Compound, Symmetry, System, Theory, Remark, Result
crystalline AgW on amorphous HfO2, -, -, ML-DFT-r2SCAN, a learned potential made the glass; this method failed a lab check, "effective gate work function φ_m,eff 3.92 eV"
BaLaAuTeSe2, Cmcm, Zn dopant on a La site, ML-r2SCAN+rVV10 with HSE06 band edges, further charges may be stable, (0/-) charge transition level above the VBM 0.07 eV
Sr3(AsO4)2, R-3m, -, ML-DFT-r2SCAN, -, electronic part of the relative permittivity at the r²SCAN level 3.18
MoN/diamond(110) metal-semiconductor junction, -, -, ML-DFT-r2SCAN, -, interfacial energy σ 1.45 J/m^2
orthorhombic perovskite SrHfO3, Pnma, "neutral missing Hf atom, Hf-rich chemical potentials", ML-DFT-r2SCAN, -, ΔE_f 16.49 eV
FeScSe3, P-1, -, ML-r2SCAN+rVV10, -, m_e* 3.4 mₑ
TaCo2Cu4Ni5, Pmmn, -, ML-DFT-r2SCAN, -, estimated band gap 0.00 eV
Ho2Sb5, P21/m, -, ML-r2SCAN+rVV10, -, plasma energy 2.51 eV
monolayer WSi2N4 on HfN(100), -, -, ML-r2SCAN+rVV10 with HSE06 band edges, this method failed a lab check, electron Schottky barrier -0.02 eV
Ba3CdGa2Sb2S12, Pn-3m, -, ML-DFT-r2SCAN, -, bulk modulus B_0 55 GPa
Ge/Ge interface grown on Si(001), -, -, ML-HSE06 with spin–orbit coupling, this method failed a lab check, valence-band edge of the first layer above that of the second layer 0.00 eV
Na2InBO4, I-4, "v_{Na} migration, ion charge: -1, path: the easiest", ML-r2SCAN on a learned potential's paths, -, migration energy barrier 0.49 eV
amorphous Si79Zr13Y8 oxynitride with 50% N, -, -, ML-DFT-r2SCAN, a learned potential made the glass, static relative permittivity 9.5
RbAlW2O8, Pm, -, ML-DFT-r2SCAN, -, elastic shear modulus 29.1 GPa
B8H7Cl2N3O, P-1, -, ML-r2SCAN+rVV10, -, effective mass (holes) 7.7 mₑ
Mg4GeSeS5, P-43m, -, ML-DFT-HSE06, -, E_f -1.22 eV per atom
Na5AmO6, C2/m, "Na-on-Am antisite, growth conditions giving the lowest defect formation energy", ML-r2SCAN with HSE06 band edges, further charges may be stable, formation energy with the Fermi level at midgap 4.65 eV
Hg4BeS5, P6_3/m, "neutral missing Be atom, Be-rich chemical potentials", ML-r2SCAN+rVV10, -, ΔE_f 3.76 eV
monolayer MoSSe (Se side down) on IrTe2, -, -, ML-r2SCAN+rVV10 with HSE06 band edges, this method failed a lab check, electron Schottky barrier 1.16 eV
W3Si/SiO2 interface, -, -, ML-DFT-r2SCAN, a learned potential made the glass; this method failed a lab check, "effective gate work function φ_m,eff 4.32 eV"
La2O3(0001)/Nb(110) interface, -, -, ML-r2SCAN+rVV10 with HSE06 band edges, -, electron Schottky barrier 1.08 eV
(111)-oriented USnSe surface, P4/nmm, -, ML-r2SCAN+rVV10, -, workfunction 3.76 eV
monolayer SnS on HfN(100), -, -, ML-r2SCAN+rVV10, -, work of separation without relaxation 1.93 J/m^2
O7Co, Im-3m, -, "ML-r2SCAN, quasi-harmonic to first order", -, direction-averaged linear expansion coefficient α_L(300 K) computed with the r2SCAN functional 33.0 10⁻⁶/K
orthorhombic perovskite YScO3, -, -, "ML-HSE06, on the structure from r2SCAN+U", -, ε_inf 4.06
CsRb3Cd2Pb2, Pm, Si dopant on a Rb site, ML-DFT-HSE06, further charges may be stable, (0/-) charge transition level above the VBM 0.56 eV
C12H14O4S3, P-1, -, "ML-HSE06 with spin-orbit coupling where it matters, over all directions", -, m_e* 4.9 mₑ
Sc3Se5, C2/m, -, ML-r2SCAN+rVV10, -, effective mass (holes) 0.68 mₑ
(001)-oriented Mo2AlSn2 surface, Pmmm, -, ML-DFT-r2SCAN, -, workfunction 4.50 eV
amorphous SiO2/HfO2 with an oxide layer of 75% Ba and 25% Sr, -, -, ML-DFT-r2SCAN, a learned potential made the glass; this method failed a lab check; the HfO2 is largely crystalline, V_th shift -1.325 V
amorphous Co91Hf9, -, -, ML-DFT-r2SCAN, a learned potential made the glass, formation energy 0.02 eV per atom
(001)-oriented HgAg2F8 surface, I422, from the bulk band edges, ML-DFT-r2SCAN, -, IP 9.52 eV